According to ML-r2SCAN, Ca2TmSbO6 (space group P2/m) has a bulk modulus of 153 GPa.